Au (001)/wurtzite-type AlN (11−20) interface; ML-r²SCAN+rVV10 (remark: this method failed a lab check); ideal work of separation (W_sep) 1.54 J m-2
Pd (001)/MnP-type PdSi (011) interface; ML-r²SCAN+rVV10 (remark: this method failed a lab check); ideal work of separation (W_sep) 4.03 J m-2
CoAl (110)/fluorite-type CaF2 (110) interface; ML-r²SCAN+rVV10 (remark: this method failed a lab check); ideal work of separation (W_sep) 0.53 J m-2
Cd (0001)/anti-rutile-type Ti2N (111) interface; ML-r²SCAN+rVV10 (remark: this method failed a lab check); ideal work of separation (W_sep) 1.70 J m-2
TiN (001)/FeB-type TiSi (001) interface; ML-r²SCAN+rVV10 (remark: this method failed a lab check); ideal work of separation (W_sep) 1.73 J m-2
Y (0001)/orthorhombic perovskite-type CaTiO3 (100) interface; ML-r²SCAN+rVV10 (remark: this method failed a lab check); ideal work of separation (W_sep) 2.37 J m-2
Mg (0001)/cuprite-type Cu2O (111) interface; ML-r²SCAN+rVV10 (remark: this method failed a lab check); ideal work of separation (W_sep) 2.29 J m-2
CoAl (110)/fluorite-type NiSi2 (110) interface; ML-r²SCAN+rVV10 (remark: this method failed a lab check); ideal work of separation (W_sep) 3.39 J m-2
NiAl (110)/orthorhombic perovskite-type CaZrO3 (001) interface; ML-r²SCAN+rVV10 (remark: this method failed a lab check); ideal work of separation (W_sep) 1.38 J m-2
Be (0001)/tungsten carbide-type MoC (10−10) interface; ML-r²SCAN+rVV10 (remark: this method failed a lab check); ideal work of separation (W_sep) 3.92 J m-2
Ag(001) on HfSi2(111) (C49 structure); ML-r²SCAN+rVV10 (remark: this method failed a lab check); ideal work of separation (W_sep) 1.91 J m-2
Mg (0001)/Al2O3 (100) (β-gallia type) interface; ML-r²SCAN+rVV10 (remark: this method failed a lab check); ideal work of separation (W_sep) 0.29 J m-2